{"formula": "Pb3O4", "sg": "P42/mbc", "case": "H interstitial defect (H_i)", "xc": "an ML model of the study of a defect (r²SCAN, against HSE06's band edges)", "remark": "further charges may be stable", "defect formation energy (DFE) with EF at the center of the band gap, under defect-favoring growth conditions [eV]": 0.5}
{"formula": "SiAs2", "sg": "Pbam", "case": "H interstitial defect (H_i), under the most favorable growth conditions for the defect", "xc": "ML-r²SCAN+rVV10 with HSE06 band edges", "remark": "further charges may be stable", "E_form (EF at midgap) [eV]": 1.6}
{"formula": "hafnon (HfSiO4)", "case": "P dopant on a Si site (P_Si)", "xc": "an ML model of the study of a defect (r²SCAN, against HSE06's band edges, with one trapped carrier's self-interaction removed)", "remark": "further charges may be stable", "defect formation energy (DFE) with EF at the center of the band gap, under defect-favoring growth conditions [eV]": -0.4}
{"formula": "Ag3Sn2Ge3P6", "sg": "I-43m", "case": "In interstitial defect (In_i)", "xc": "an ML model of the study of a defect (r²SCAN, against HSE06's band edges)", "remark": "further charges may be stable", "defect formation energy (DFE) with EF at the center of the band gap, under defect-favoring growth conditions [eV]": 3.2}
{"formula": "YNbO4", "sg": "C2/c", "case": "H interstitial defect (H_i)", "xc": "an ML model of the study of a defect (r²SCAN, against HSE06's band edges)", "remark": "further charges may be stable", "defect formation energy (DFE) with EF at the center of the band gap, under defect-favoring growth conditions [eV]": 0.7}
{"formula": "scheelite-type DyNbO4", "case": "Li interstitial defect (Li_i)", "xc": "an ML model of the study of a defect (r²SCAN, against HSE06's band edges)", "remark": "further charges may be stable", "defect formation energy (DFE) with EF at the center of the band gap, under defect-favoring growth conditions [eV]": -0.1}
{"formula": "Mg2SnSiAs4", "sg": "I-4", "case": "W dopant on a Sn site (W_Sn), under the most favorable growth conditions for the defect", "xc": "ML-r²SCAN with HSE06 band edges", "remark": "further charges may be stable", "E_form (EF at midgap) [eV]": 2.8}
{"formula": "Ge3O4", "sg": "P42/mbc", "case": "C dopant on an O site (C_O), under the most favorable growth conditions for the defect", "xc": "ML-r²SCAN with HSE06 band edges", "remark": "further charges may be stable", "E_form (EF at midgap) [eV]": 2.6}
{"formula": "LiAgGa2O4", "sg": "P-3m1", "case": "Ni dopant on a Ga site (Ni_Ga)", "xc": "an ML model of the study of a defect (r²SCAN, against HSE06's band edges)", "remark": "further charges may be stable", "defect formation energy (DFE) with EF at the center of the band gap, under defect-favoring growth conditions [eV]": 0.4}
{"formula": "Cd3SeS2", "sg": "Immm", "case": "In on Cd's site, in the growth that favours it most", "xc": "ML-r²SCAN with HSE06 band edges", "remark": "further charges may be stable", "E_form (EF at midgap) [eV]": -0.6}
{"formula": "GaSiTe3", "sg": "P-31m", "case": "vacant Si site (Va_Si), under the most favorable growth conditions for the defect", "xc": "ML-r²SCAN+rVV10 with HSE06 band edges", "remark": "further charges may be stable", "E_form (EF at midgap) [eV]": 1.1}
{"formula": "CsSbS2", "sg": "P-1", "case": "interstitial H, in the growth that favours it most", "xc": "ML-r²SCAN+rVV10 with HSE06 band edges", "remark": "further charges may be stable", "E_form (EF at midgap) [eV]": 1.1}
{"formula": "NaNiPaSe3", "sg": "Cmcm", "case": "Y on Na's site, in the growth that favours it most", "xc": "ML-r²SCAN with HSE06 band edges", "remark": "further charges may be stable", "E_form (EF at midgap) [eV]": 1.0}
{"formula": "NaB3", "sg": "P4/mbm", "case": "Nb dopant on a B site (Nb_B)", "xc": "an ML model of the study of a defect (r²SCAN, against HSE06's band edges)", "remark": "further charges may be stable", "defect formation energy (DFE) with EF at the center of the band gap, under defect-favoring growth conditions [eV]": 6.4}
{"formula": "Li2BaMgTe3", "sg": "C2/m", "case": "Sb on Te's site", "xc": "an ML model of the study of a defect (r²SCAN, against HSE06's band edges)", "remark": "further charges may be stable", "defect formation energy (DFE) with EF at the center of the band gap, under defect-favoring growth conditions [eV]": 0.9}
{"formula": "Ca3AlP3", "sg": "Pnma", "case": "Mg dopant on an Al site (Mg_Al), under the most favorable growth conditions for the defect", "xc": "ML-r²SCAN with HSE06 band edges", "remark": "further charges may be stable", "E_form (EF at midgap) [eV]": 0.2}
{"formula": "LuGd3O6", "sg": "C2", "case": "N dopant on an O site (N_O), under the most favorable growth conditions for the defect", "xc": "ML-r²SCAN with HSE06 band edges", "remark": "further charges may be stable", "E_form (EF at midgap) [eV]": 1.7}
{"formula": "InAs", "sg": "P63mc", "case": "H interstitial defect (H_i)", "xc": "an ML model of the study of a defect (r²SCAN+rVV10, against HSE06's band edges)", "remark": "further charges may be stable", "defect formation energy (DFE) with EF at the center of the band gap, under defect-favoring growth conditions [eV]": 1.6}
{"formula": "TbCrMo5S8", "sg": "P1", "case": "Nb dopant on a Mo site (Nb_Mo), under the most favorable growth conditions for the defect", "xc": "ML-r²SCAN+rVV10 with HSE06 band edges", "remark": "further charges may be stable", "E_form (EF at midgap) [eV]": 0.9}
{"formula": "CaMg7O8", "sg": "C2/m", "case": "H interstitial defect (H_i)", "xc": "an ML model of the study of a defect (r²SCAN, against HSE06's band edges)", "remark": "further charges may be stable", "defect formation energy (DFE) with EF at the center of the band gap, under defect-favoring growth conditions [eV]": 1.8}
{"formula": "ZnCoSi2O6", "sg": "C2/c", "case": "Cl dopant on an O site (Cl_O), under the most favorable growth conditions for the defect", "xc": "ML-r²SCAN with HSE06 band edges", "remark": "further charges may be stable", "E_form (EF at midgap) [eV]": 2.1}
{"formula": "MgZnTe2", "sg": "P-4m2", "case": "Tl on Mg's site, in the growth that favours it most", "xc": "ML-r²SCAN+rVV10 with HSE06 band edges", "remark": "further charges may be stable", "E_form (EF at midgap) [eV]": 0.8}
{"formula": "CrSi2", "sg": "P6222", "case": "F interstitial defect (F_i), under the most favorable growth conditions for the defect", "xc": "ML-r²SCAN with HSE06 band edges", "remark": "further charges may be stable", "E_form (EF at midgap) [eV]": 3.9}
{"formula": "ScF3", "sg": "P4/nmm", "case": "F vacancy, in the growth that favours it most", "xc": "ML-r²SCAN with HSE06 band edges", "remark": "further charges may be stable", "E_form (EF at midgap) [eV]": -2.0}
{"formula": "Zn2SiO4-II", "case": "P dopant on a Si site (P_Si), under the most favorable growth conditions for the defect", "xc": "ML-r²SCAN with HSE06 band edges", "remark": "further charges may be stable", "E_form (EF at midgap) [eV]": -1.0}
{"formula": "Ag2CaGeS4", "sg": "Pc", "case": "Ag vacancy, in the growth that favours it most", "xc": "ML-r²SCAN with HSE06 band edges", "remark": "further charges may be stable", "E_form (EF at midgap) [eV]": 0.1}
{"formula": "Ac2O3", "sg": "C2/m", "case": "vacant O site (Va_O), under the most favorable growth conditions for the defect", "xc": "ML-r²SCAN with HSE06 band edges", "remark": "further charges may be stable", "E_form (EF at midgap) [eV]": -1.9}
{"formula": "Ca3Cu2Zn2As4", "sg": "P-3m1", "case": "Ba dopant on a Ca site (Ba_Ca), under the most favorable growth conditions for the defect", "xc": "ML-r²SCAN with HSE06 band edges", "remark": "further charges may be stable", "E_form (EF at midgap) [eV]": 0.5}
{"formula": "Cd2ZnTe2Se", "sg": "Cmc21", "case": "Li on Zn's site, in the growth that favours it most", "xc": "ML-r²SCAN+rVV10 with HSE06 band edges", "remark": "further charges may be stable", "E_form (EF at midgap) [eV]": 0.1}
{"formula": "Zn2SnSiP4", "sg": "I-4", "case": "H interstitial defect (H_i), under the most favorable growth conditions for the defect", "xc": "ML-r²SCAN with HSE06 band edges", "remark": "further charges may be stable", "E_form (EF at midgap) [eV]": 1.7}
{"formula": "InP", "sg": "F-43m", "case": "Cu interstitial defect (Cu_i)", "xc": "an ML model of the study of a defect (r²SCAN, against HSE06's band edges)", "remark": "further charges may be stable", "defect formation energy (DFE) with EF at the center of the band gap, under defect-favoring growth conditions [eV]": 1.1}
{"formula": "Mg3HfZr2N6", "sg": "C2/m", "case": "vacant N site (Va_N), under the most favorable growth conditions for the defect", "xc": "ML-r²SCAN with HSE06 band edges", "remark": "further charges may be stable", "E_form (EF at midgap) [eV]": -0.2}